ML-r2SCAN meta-GGA gives LaTa2NbN6 (C2/m, monoclinic) a hole effective mass m_p* of 0.86 m₀.

an ML model of the study of adsorption in HSE06 (starting from r2SCAN's structures) predicts that the (001) facet of Pt3Ga2Se2 (C2/m, monoclinic) has an E_ads(H) from HSE06 of -0.10 eV.